Estimates from a network trained on simulations for known or invented materials (not calculations)

formula & space group & functional & permittivity at 633 nm (ε1) \\
\hline
Bi$_{2}$SnSc$_{6}$Se$_{3}$ & F$\bar{4}$3m & ML-r2SCAN & 6 \\
Ta$_{10}$SiGe$_{4}$Rh$_{2}$ & P4/nbm & ML-r2SCAN+rVV10 & 2 \\
Pd$_{5}$Ag$_{3}$Cu$_{4}$Sc$_{3}$Zr$_{2}$ & I222 & ML-r2SCAN & 2 \\
CuCr$_{3}$Ti$_{8}$ & P4/mmm & ML-r2SCAN & 2 \\
Cr$_{2}$AsSe & P$\bar{6}$m2 & ML-r2SCAN+rVV10 & 4 \\
In$_{2}$Cu$_{8}$AsRh$_{4}$Au$_{12}$ & P1 & ML-r2SCAN & -8 \\
Sc$_{6}$CN$_{2}$ & P$\bar{3}$1m & ML-r2SCAN & 0 \\
YTi2Ru2 & P4/mbm & ML-r2SCAN & 8 \\
Ag$_{3}$Pd$_{2}$Mg$_{2}$ & C2/m & ML-r2SCAN & -10 \\
RhCu$_{3}$In$_{3}$AlMg$_{16}$ & I422 & ML-r2SCAN & -23 \\
GaPd$_{4}$Ba$_{2}$Sb$_{3}$ & P$\bar{4}$m2 & ML-r2SCAN & -6 \\
ordered Fe$_{3}$Ga$_{0.5}$In$_{0.5}$ & P4/mmm & ML-r2SCAN & -7 \\
Sn$_{6}$Rh$_{4}$La & I$\bar{4}$2m & ML-r2SCAN & 14 \\
Re$_{2}$TiBa$_{4}$O$_{12}$ & P4$_{2}$/mnm & ML-r2SCAN+U & 4 \\
SnBi2Te & P21/m & ML-r2SCAN+rVV10 & -10 \\
AgPt$_{6}$Hf & R$\bar{3}$m & ML-r2SCAN & -3 \\
Al$_{2}$NbCaSr$_{3}$ & P6$_{3}$mc & ML-r2SCAN & -4 \\
TiCu$_{2}$ScSr$_{2}$ & Ibam & ML-r2SCAN & -3 \\
Be$_{2}$Ni$_{4}$MgY & P4/mmm & ML-r2SCAN & -8 \\
Li2Ca3YSi2 & P21/m & ML-r2SCAN & 4 \\
Y16Zr4Zn15Pd5 & I-43m & ML-r2SCAN & -4 \\
Ir$_{5}$Mg$_{4}$Sb$_{4}$ & R3m & ML-r2SCAN & 2 \\
Cu$_{3}$LuBa$_{3}$P$_{3}$ & Cm & ML-r2SCAN+rVV10 & 8 \\
Co$_{3}$ZnPt$_{4}$Sr$_{2}$ & P$\bar{4}$m2 & ML-r2SCAN & -4 \\
BiPd$_{2}$ & Cmc2$_{1}$ & ML-r2SCAN & -8 \\
Ca6La7TmAg4Pd16 & P4mm & ML-r2SCAN & -3 \\
CoSr$_{2}$As & Amm2 & ML-r2SCAN & 6 \\
Au$_{7}$AgIn$_{2}$Ca$_{6}$Ba$_{21}$ & P1 & ML-r2SCAN & -6 \\
Rh$_{14}$WV & Cmmm & ML-r2SCAN & -27 \\
RhPt$_{4}$Ir$_{2}$Sn$_{3}$InLa$_{3}$ & Amm2 & ML-r2SCAN & -1 \\
Ga$_{5}$CuW$_{2}$ & P$\bar{4}$m2 & ML-r2SCAN & 21 \\
Ga$_{5}$Co$_{4}$Fe & P4/mmm & ML-r2SCAN & 1 \\